compound & symmetry & functional & bulk modulus [GPa] \\
\hline
FeHgF5·2H2O & Imma & ML-r2SCAN+U & 55 \\